A fitted model's guesses for possibly hypothetical materials.

[ML-r2SCAN+rVV10] CaTiO3(001)/Pt(001) interface (remark: this method failed a lab check): work of separation = 1.26 J/m²
[ML-r2SCAN+rVV10] amorphous P80Co20 oxide (remark: a learned potential made the glass): density = 2.88 g/cm³